Properties predicted by machine learning for known or invented materials (not calculations)

Ti2CrO4 (space group Fdd2), at a temperature of 300 K; ML-r2SCAN+U; isotopically pure κ_ph 9.4 W/mK